Surrogate-model predictions for known or invented materials (not first-principles results)

HgMgS2 [P3m1] by ML-HSE06 -> refractive index 2.32
Ba2Sr2SbPO [P21/c] by ML-r2SCAN -> refractive index 2.69
NaNiF5 [C2/c] by ML-HSE06 -> refractive index 1.603
ordered Be3PoSe1.5S0.5 [R-3m] by ML-HSE06 -> refractive index 2.58
Si9O2N6 [P21] by ML-r2SCANh, of the electrons alone, at long wavelengths -> refractive index 2.19
InB4Sb5 [R-3] by ML-r2SCAN and r2SCAN+rVV10 -> refractive index 3.90
Li2NbPO6 [P-1] by ML-HSE06 -> refractive index 1.82
BaCaTiSnO6 [F-43m] by ML-PBE0, of the electrons alone, at long wavelengths -> refractive index 2.07